Estimates, from a fitted model

Columns: ML-estimated mean atomic volume [Å³]; ML-estimated formation enthalpy [eV per atom]; ML-estimated Debye temperature θ_D [K]; ML-estimated compression modulus [gigapascals]; ML-estimated thermal conductivity [W/mK]
H13C6OCl2 9.7, -0.24, 261, 9.2, 1.75
CoH$_{10}$Ir$_6$S$_4$ 10.9, -0.21, 280, 97, 7.0
Ni$_9$Se$_5$Pb$_6$S$_{30}$ 19.9, -0.34, 253, 47.2, 1.75
SbCNO2F2 15.0, -1.3, 215, 14.1, 1.40
SiPb5Hg2 28, 0.06, 96.5, 37.4, 12.0
Hg$_4$P$_3$H$_6$C$_2$NO$_{12}$ 12.8, -1.3, 216, 26.7, 0.74
Ba2TaAlO6 12.8, -3.4, 482, 171, 4.49
orthorhombic HfSiTe$_4$ (Cmc2$_1$) 29, -0.58, 176, 28.1, 1.06
Ir$_3$MoO$_8$ 10.8, -1.1, 427, 280, 21.1
AgPrEuH$_2$O$_2$ 14.5, -1.9, 285, 67, 2.08
GaBi$_2$H$_{15}$C$_5$Br$_4$ 15.1, -0.16, 163, 10.8, 1.08
PbSn(NO3)2 14.2, -0.73, 222, 37.8, 1.21
TbNiP$_2$ 16.3, -1.1, 408, 121, 15.4
orthorhombic TmBaB$_5$S$_{10}$ (Iba2) 20, -1.0, 276, 32.9, 1.38
NaCoH$_3$Se$_5$Cl$_8$O$_2$ 22, -0.75, 173, 14.6, 0.87
B6Ir12Zn 12.0, -0.17, 322, 309, 18.5
orthorhombic Sm$_3$GeS$_6$Br (Pnma) 23, -1.8, 267, 57, 0.90
Ba3Ir3ZnBO13 13.8, -1.9, 301, 106, 1.63
Na$_5$V$_3$Bi$_2$O$_{13}$ 14.3, -2.1, 330, 52, 1.42
EuCdSiS$_4$ 23, -1.4, 255, 46.4, 1.39
cubic Eu$_2$V$_6$O$_{21}$ (Fm-3m) 15.1, -2.5, 346, 61, 2.68
monoclinic Sr$_2$TmRuV$_6$ (P2$_1$/c) 20, 0.01, 249, 75, 4.47